Neural-network predictions for real and hypothetical materials.

[ML-DFT (r2SCAN)] hexagonal Fe12Sb7Sm2 (P-6), Va_Sm^{0} defect, Sm-rich: formation energy without structural relaxation = 2.97 eV
[ML-DFT (r2SCAN)] triclinic In4Sr (P-1), Va_Sr^{0} defect, Sr-rich: formation energy without structural relaxation = 2.54 eV
[ML-DFT (r2SCAN)] ZrZnCu2Ni2 (I-42m), neutral Zn vacancy, Zn-rich: formation energy without structural relaxation = 1.93 eV
[ML-DFT (r2SCAN)] Sr3MgPtO6 (R-3c), neutral Mg vacancy, Mg-rich: formation energy without structural relaxation = 7.5 eV
[ML-r2SCAN+rVV10] monoclinic PaSe6Tl2Zr2 (C2/m), Va_Tl^{0} defect, Tl-rich: formation energy without structural relaxation = 0.84 eV
[ML-DFT (r2SCAN)] tetragonal Cu2Ge2La (I4/mmm), Va_Ge^{0} defect, Ge-rich: formation energy without structural relaxation = 2.37 eV
[ML-DFT (r2SCAN)] Lu4CS (P2/m), neutral S vacancy, S-rich: formation energy without structural relaxation = 4.87 eV
[ML-DFT (r2SCAN)] monoclinic PdSc2Se2Y (Pm), Va_Se^{0} defect, Se-rich: formation energy without structural relaxation = 4.54 eV
[ML-DFT (r2SCAN)] BaLaO3 (R-3), neutral O vacancy, O-rich: formation energy without structural relaxation = 1.37 eV
[ML-DFT (r2SCAN)] V3Te (I-42m), neutral V vacancy, V-rich: formation energy without structural relaxation = 1.19 eV
[ML-DFT (r2SCAN)] TmMg3GaBi3Rh5 (R3m), neutral Rh vacancy, Rh-rich: formation energy without structural relaxation = 0.79 eV
[ML-DFT (r2SCAN)] Sn2UO2(AsO4)2 (P-1), neutral As vacancy, As-rich: formation energy without structural relaxation = 10.1 eV
[ML-DFT (r2SCAN)] CeSc11Ni5Rh2 (I-43m), neutral Sc vacancy, Sc-rich: formation energy without structural relaxation = 2.45 eV
[ML-DFT (r2SCAN)] SiZn4 (I4/m), neutral Si vacancy, Si-rich: formation energy without structural relaxation = 0.56 eV
[ML-DFT (r2SCAN)] monoclinic Ir2O9Ra3Sr (C2/c), Va_Sr^{0} defect, Sr-rich: formation energy without structural relaxation = 7.3 eV
[ML-DFT (r2SCAN)] tetragonal ScZn2 (I4/mmm), Va_Zn^{0} defect, Zn-rich: formation energy without structural relaxation = 1.33 eV
[ML-r2SCAN+rVV10] cubic magnesium scandium selenide (MgSc2Se4) (Fd-3m), Va_Mg^{0} defect, Mg-rich: formation energy without structural relaxation = 5.3 eV
[ML-DFT (r2SCAN)] orthorhombic B4DyMn (Pbam), Va_Dy^{0} defect, Dy-rich: formation energy without structural relaxation = 5.2 eV
[ML-r2SCAN+rVV10] rhombohedral GeSb2Se4 (R-3m), Va_Sb^{0} defect, Sb-rich: formation energy without structural relaxation = 1.17 eV
[ML-r2SCAN+rVV10] hexagonal Mo2S3Se (P-6m2), Va_S^{0} defect, S-rich: formation energy without structural relaxation = 3.39 eV
[ML-DFT (r2SCAN)] tetragonal Al5Fe3 (I4/mmm), Va_Fe^{0} defect, Fe-rich: formation energy without structural relaxation = 1.10 eV
[ML-DFT (r2SCAN)] maricite sodium iron phosphate, Va_O^{0} defect, O-rich: formation energy without structural relaxation = 5.4 eV
[ML-DFT (r2SCAN)] monoclinic Ba2O5V2 (C2/m), Va_V^{0} defect, V-rich: formation energy without structural relaxation = 6.4 eV
[ML-DFT (r2SCAN)] monoclinic yttrium tantalate (YTaO4) (P2/c), Va_Y^{0} defect, Y-rich: formation energy without structural relaxation = 17.6 eV